Estimates for ideal, clean interfaces

* cubic YB6(110)/B1 LiH(100) stack: surrogate r2SCAN+rVV10 (remark: this method failed a lab check: work of separation) work of separation 2.2 J/m²
* tetragonal Mo3B2(110)/orthorhombic BaAg2(112) stack: surrogate r2SCAN+rVV10 work of separation 2.62 J/m²
* Immm Nb3B4(101) on Cmcm FeAl6(001): surrogate r2SCAN+rVV10 work of separation 3.7 J/m²
* Sc-terminated ScB2(0001)/Ir(111) interface: surrogate r2SCAN+rVV10 (remark: this method has passed no lab check, and failed one on pairs that react) work of separation 5.14 J/m²
* Fm-3m Co(110) on P63/mmc Os(10-11): surrogate r2SCAN+rVV10 work of separation 5.32 J/m²
* tetragonal Mo3B2(100)/monoclinic CoGe(100) stack: surrogate r2SCAN+rVV10 work of separation 4.19 J/m²
* P-3m1 TiSe2(0001) on Im-3m Ta(111): surrogate r2SCAN+rVV10 work of separation 2.32 J/m²
* ZrC(110)/TiN(001) interface: surrogate r2SCAN+rVV10 (remark: this method has passed no lab check, and failed one on pairs that react) work of separation 2.58 J/m²
* trigonal IrGe4(0001)/cubic Sc3InN(111) stack: surrogate r2SCAN+rVV10 work of separation 3.36 J/m²
* hexagonal Ru(10-11)/ζ-Fe2N-type W2C(010) stack: surrogate r2SCAN+rVV10 work of separation 5.52 J/m²
* cubic MgPd(111)/hexagonal SrCuAs(11-20) stack: surrogate r2SCAN+rVV10 (remark: this method failed a lab check: work of separation) work of separation 2.14 J/m²
* Sc2Si2O7(110)/Ni(111) interface: surrogate r2SCAN+rVV10 (remark: this method failed a lab check: a work of adhesion's change between two substrates) work of separation 1.06 J/m²
* cubic Mo3Ge(110)/cubic BeS(110) stack: surrogate r2SCAN+rVV10 (remark: this method failed a lab check: work of separation) work of separation 1.77 J/m²
* tetragonal BiOI(001)/half-Heusler TmNiSb(100) stack: surrogate r2SCAN+rVV10 work of separation 0.76 J/m²
* Fm-3m Au(100) on I4/mmm ZrH2(101): surrogate r2SCAN+rVV10 work of separation 2.58 J/m²
* SrMoO4(001)/Pt(001) interface: surrogate r2SCAN+rVV10 (remark: this method failed a lab check: a work of adhesion's change between two substrates) work of separation 0.82 J/m²